Calculated results with some random noise added

[approximate HSE06] c-Si, nearest-neighbor pair of tellurium substituting for silicon and a Sb_Si substitution: +3/+2 thermodynamic level (from VBM) = -0.12 eV
[approximate HSE06] HfO2 (space group Pca21), C on O's site next to Y on Hf's site: transition level above valence band (-2/-3) = 3.64 eV